# Output of a DFT surrogate for materials that may not exist

- Cu3LaNi4O12 [Im-3, #204]: ML-r²SCAN bandwidth of spin-wave excitations 794 meV